an ML model of the study of adsorption in HSE06+D4 (starting from r2SCAN+rVV10's structures) gives a (001) slab of orthorhombic CoBaGe in Pnma an E_ads(O) from HSE06+D4 of -0.96 eV.
ML-DFT-r2SCAN gives rhombohedral CaCsBAsS₅ in R3̄c a low-frequency dielectric constant of 7.9.
ML-r2SCAN+U gives Mn2VI6 in C2/m a modulus of rigidity of 7.8 GPa.
ML-r2SCAN+rVV10 predicts that monoclinic N₁₄H₁₀O₆U in C2/m (remark: without LO-TO splitting) has a top zone-centre optical mode of 3629 1/cm.
ML-DFT-HSE06 gives orthorhombic MnFeSe₂O₆ in Pna2₁ a predicted VBM–CBM gap of 2.89 eV.
ML-DFT-r2SCAN predicts that Ag2ZnSnS4 in Pmn21 has a low-frequency dielectric constant of 9.5.
ML-DFT-r2SCAN gives La7InAl7SbO24 in P4/nmm a modulus of rigidity of 110 GPa.
ML-DFT-r2SCAN gives the OsZr/a-ZrO₂ interface, interfacial oxygen 2 nm⁻² (remark: a learned potential made the glass; this method failed a lab check) an effective work function of 3.71 eV.
ML-DFT-r2SCAN predicts that the (131) surface of Sc3Al2Ga in Cmcm has a γ_surf of 1.36 J/m^2.
ML-r2SCAN with HSE06 band edges predicts that the ZnO (0001̄)/V₂C interface (remark: this method failed a lab check) has an n-type Schottky barrier of 0.06 eV.
ML-DFT-r2SCAN gives neutral V_{Cd} in tetragonal Cd₂GeSiP₄ in I4̄ (Cd-rich conditions) an E_form of 3.09 eV.
ML-r2SCAN+rVV10 predicts that fcc Pt (111) deposited on rhombohedral RbTmO₂ (0001) (remark: this method failed a lab check) has an interface separation energy of 0.69 J/m^2.
an ML model of a dielectric-dependent hybrid with spin–orbit coupling predicts that the LaScO₃/KTaO₃ interface, coherently strained to (001)-oriented CaZrO₃ (remark: this method failed a lab check) has a conduction band offset of KTaO₃ with respect to LaScO₃ of -2.56 eV.
ML-r2SCAN+rVV10 predicts that monoclinic YTlK₂Cl₆ in P2₁/c has a formation energy of -2.27 eV atom⁻¹.
ML-r2SCAN+rVV10 with HSE06 band edges predicts that a cubic TiCoSb (100)/tetragonal Ba₃TiS₅ (001) junction has a valence band offset of TiCoSb with respect to Ba₃TiS₅ of 0.73 eV.
ML-r2SCAN+rVV10 predicts that AlGeSe3 in R-3 (remark: without LO-TO splitting) has a top zone-centre optical mode of 360 1/cm.
ML-r2SCAN+rVV10 gives Pb-ended PbTiO₃ (100) covered by Cr (110) (remark: this method failed a lab check) a work of interfacial separation per unit area of 1.25 J/m^2.
ML-r2SCAN+rVV10 with HSE06 band edges predicts that P-4m2 InGaAs2(100) [zincblende (110)] on P4/nmm ThOS(001) has a valence band offset of InGaAs₂ with respect to ThOS of 1.68 eV.
ML-HSE06 with spin–orbit coupling gives the In₀.₂₅Al₀.₁₂₅Ga₀.₆₂₅As/GaAsP (P content 18.75%) interface, coherently strained to (001)-oriented GaAs (remark: this method failed a lab check) a conduction band offset of GaAs₀.₈₁₂₅P₀.₁₈₇₅ with respect to In₀.₂₅Al₀.₁₂₅Ga₀.₆₂₅As of 0.21 eV.
ML-r2SCAN+rVV10 predicts that a (112) slab of orthorhombic AlZnAsSe in Pmm2 has a γ_surf of 0.75 J/m^2.
ML-r2SCAN+rVV10 predicts that a-H₃₁Mg₅₇N₁₂ (ρ = 2.239 g/cm³) (remark: a learned potential made the glass) has a formation energy of -0.30 eV atom⁻¹.
ML-DFT-r2SCAN predicts that orthorhombic Ca₂GeN₂ in Cmce (remark: without LO-TO splitting) has a top zone-centre optical mode of 669 1/cm.
ML-DFT-r2SCAN predicts that triclinic TbAsO₄ in P1̄ has a directionally averaged lattice thermal conductivity κ_l at 300 K for a monoisotopic composition (Peierls–Boltzmann equation, r2SCAN) of 4.6 W m-1 K-1.
ML-DFT-r2SCAN gives the crystalline AgHf/a-ZrO₂ interface (remark: a learned potential made the glass) a work of separation W_sep without relaxation of 3.42 J/m^2.
ML-HSE06 with spin–orbit coupling gives the GaP/AlAsP (P content 25%) interface, coherently strained to (110)-oriented AlAs₀.₃₁₂₅P₀.₆₈₇₅ (remark: this method failed a lab check) a valence band offset of GaP with respect to AlAs₀.₇₅P₀.₂₅ of 0.16 eV.
ML-r2SCAN+rVV10 predicts that a (101̄1) slab of hexagonal AlAgMg in P6̄2m has a γ_surf of 1.13 J/m^2.
ML-DFT-r2SCAN gives Sc4PdGa2Al in R-3m a bare plasma frequency ω_pl of 3.42 eV.
ML-r2SCAN with HSE06 band edges predicts that N_{O} in tetragonal AuLa₃O₄ in P4/mmm (remark: further charges may be stable) has a (0/-1) defect level above the top of the valence band of 0.69 eV.
ML-DFT-r2SCAN gives rhombohedral Ga₂PtCuLi₄ in R3m a formation energy of -0.46 eV atom⁻¹.
ML-DFT-r2SCAN predicts that hexagonal BiCu₂Sc₂P in P6̄m2 has a modulus of rigidity of 47.9 GPa.
ML-DFT-r2SCAN gives monoclinic HfAgSbO₅ in C2/c (temp. 300 K) a phonon thermal conductivity of the isotopically pure crystal of 1.86 W m-1 K-1.
ML-r2SCAN+U+rVV10 predicts that monoclinic Cr₂CaBa₂F₁₄ in P2/c has a bulk elastic modulus of 50.2 GPa.